Rough figures, taken from calculations and perturbed at random.

System: substitutional Al on the Ga site at the InAs/GaSb(001) interface (0.66×10¹⁴ cm⁻²); functional: approximate r²SCAN; segregation energy (from the interior of GaSb): 0.04 eV.
The approximate r²SCAN data give the partition energy (inside Ge less inside Si0.25Ge0.75) for N substituting for Ge or Si at the interface of Ge grown on Si₀.₂₅Ge₀.₇₅(001) (1.59×10¹⁴ cm⁻²) (remark: another sort of site lies lower; the alloy is an ordered stand-in) as about 0.18 eV.
Note on WNi4 on Si(001) (remark: this method failed its lab check): electron barrier with approximate r2SCAN with HSE06 band edges is 0.3 eV.
For a carbon-on-oxygen substitution paired with a nitrogen-on-oxygen substitution (CO–NO) in α-Al₂O₃ (remark: C_O–N_O(+5) may not be converged; the host may rearrange around C_O–N_O(+3)), the transition level below conduction band (+5/+3) at the approximate HSE06 level of theory is about 7.0 eV.
Modelling Fe replacing Al or Ga at the interface of AlN grown on GaN(0001) (2.85×10¹⁴ cm⁻²) with approximate HSE06, one finds that the shift of the band offsets (AlN less GaN) is about -0.07 eV.
With the approximate r2SCAN+rVV10 with HSE06 band edges functional, the electron barrier for 1L-GeSe in contact with Ti (10-10) (remark: the sheet didn't stay whole; this method failed a lab check: a barrier's change between two contacts, against spectra) works out to about 0.8 eV.
Using approximate r²SCAN, we find that the segregation energy (from the interior of Ge) for carbon replacing germanium or silicon at the interface of Si₀.₅Ge₀.₅ grown on (001)-oriented germanium (1.55×10¹⁴ cm⁻²) (remark: the alloy is an ordered stand-in) is about -0.22 eV.
The approximate r2SCAN (VASP, relaxed, spin orbit: False) value of the shift of the electron barrier for Sb for Ge in plane 2 (site 3, with 1 Ge and 3 Si as neighbours) at a contact of amorphous Ti0.50(Si,Ge)0.50 on Si0.5Ge0.5, sample 11 is about -0.58 eV.
With exchange and correlation described by approximate r²SCAN, the segregation energy at the deepest site for Ge in the Al matrix (T = 850 K) is about -0.10 eV.
The entry for Ba₃TiS₅ (001) (I4/mcm) on SnF₄ (001) (I4/mmm) records the approximate r2SCAN+rVV10 work of separation as 1.64 J/m².
Modelling B for Si in the film (site 11, with 7 Ti and 2 Si as neighbours) at a contact of amorphous Ti0.50Si0.50 on Si, sample 8 with approximate r2SCAN (VASP, relaxed, force limit: 0.01), one finds that the shift of the electron barrier is -0.01 eV.
The table lists the approximate HSE06 binding energy (positive if they attract) (between neutral defects) for a tungsten-on-molybdenum substitution paired with a sulfur vacancy (WMo–VS) in 2H-MoS₂ as about -0.45 eV.
Approximate r2SCAN (VASP, relaxed) predicts the shift of the electron barrier for As_Si in the film at the a-Ti₀.₅₀Si₀.₅₀/Si interface (sample 11, site 7, neighbors: 5 Ti, 3 Si) to be -0.03 eV.
For reference, the approximate r2SCAN with HSE06 band edges hole barrier for the PtTe/O-terminated diamond (100) interface (remark: this method failed its lab check) is about 2.35 eV.
Within the approximate r²SCAN approximation, the binding energy (positive if they attract) (v_Se(0) + v_Se(+2) → v_Se–v_Se(+2)) for a selenium divacancy (VSe–VSe) in zinc-blende ZnSe (F-43m, #216) takes the value 0.23 eV.
